Properties predicted by machine learning for known or invented materials (not simulated directly):

According to ML-r2SCAN with hybrid band edges, amorphous Si1O1.71N0.19 on Ga2AsP (remark: a learned potential made the glass; this method failed a lab check) has a conduction band discontinuity ΔE_c (positive if higher in Si1O1.71N0.19) of 3.40 eV. At the ML-r²SCAN level, ZrCuAl4(114) (I4/mmm, #139) shows an electron work function of 4.33 eV.